Machine-learning estimates, not calculations

Sc(0001) on BeAl2O4(100) (olivine structure) | ML-r2SCAN+rVV10 (remark: this method failed a lab check: a work of adhesion's change between two substrates) | work of separation 2.6 J/m²
cubic SrHg(100) on rock-salt magnesium oxide (100) | ML-r2SCAN+rVV10 (remark: this method failed a lab check: work of separation) | work of separation 0.5 J/m²
Fm-3m NiSi2(110) on Pm-3m VIr3(110) | ML-r2SCAN+rVV10 | work of separation 4.8 J/m²
fcc thorium(100) on cubic LaRu2(110) | ML-r2SCAN+rVV10 | work of separation 3.7 J/m²
P4/mmm TaRu(110) on I-42d MgGeAs2(001) | ML-r2SCAN+rVV10 (remark: this method failed a lab check: work of separation) | work of separation 2.9 J/m²
Pmmn Cu3Ge(100) on C2/c BiO2(100) | ML-r2SCAN+rVV10 (remark: this method failed a lab check: work of separation) | work of separation 0.7 J/m²
F-43m BeS(100) on P63/mmc LiNbO2(0001) | ML-r2SCAN+rVV10 | work of separation 1.5 J/m²
hexagonal tungsten mononitride (0001) on cubic V3Sb(110) | ML-r2SCAN+rVV10 | work of separation 7 J/m²
tetragonal PaAs2(001) on α-BaCu2S2(100) | ML-r2SCAN+rVV10 (remark: this method failed a lab check: work of separation) | work of separation 1.5 J/m²
tetragonal molybdenum dioxide (101) on D0a TaNi3(100) | ML-r2SCAN+rVV10 | work of separation 3.1 J/m²
P4/mmm TiAl(101) on F-43m AlAs(100) | ML-r2SCAN+rVV10 (remark: this method failed a lab check: work of separation) | work of separation 2.2 J/m²
hexagonal Ru7B3(10-10) on tetragonal iron palladium (101) | ML-r2SCAN+rVV10 | work of separation 4 J/m²